# Learned estimates of DFT results for possibly hypothetical materials (not calculations)

[ML-r²SCAN] Li2ThSb2 in P-3m1: Debye temperature from the first moment of the phonon density of states = 325 K
[ML-r²SCAN] Ca3ScZn3O8 in R-3: DOS-weighted average phonon frequency ω_av = 291 cm^-1
[ML-r²SCAN] triclinic TaIn3Ga3SiN9 in P1: largest squared thickness coupling factor = 2.1 %
[ML-r2SCAN shifted to the HSE06 gap] orthorhombic NaNpO4 in Cmmm: real part of the refractive index for E ∥ c at 589 nm = 2.3